| Formula | Symmetry | Functional | Remark | Highest optical phonon frequency at Γ [1/cm] |
|---|---|---|---|---|
| ThLi₂Rb₂SiO₆ | P3m1, #156 | ML-DFT-HSE06 | without LO-TO splitting | 952 |
| Ag₄Mg₃Sr₈Ba₁₂O₆ | P4̄2m, #111 | ML-DFT-r2SCAN | without LO-TO splitting | 297 |